Estimates, from a fitted model

# ML-estimated bulk modulus [GPa]; ML-estimated Debye temperature [K]; ML-estimated Young's modulus [GPa]; ML-estimated formation energy [eV/atom]
InRhO3 (indium rhodium oxide) | 208 430 197 -1.42
Ta9Ti2Nd5O34 (tantalum titanium neodymium oxide) | 158 410 185 -3.35
WSe0.73S1.27 | 56 250 98 -0.82
In2CrO4 | 161 420 163 -2.05
LiBSi3Se8 | 25.0 210 32.9 -0.59
BH3Mg7Si3O16 | 104 700 169 -2.86
Zr-Ta compound ZrTa2 | 143 180 91 -0.05
Ba2CaCu2Bi2O8 | 65 300 102 -1.94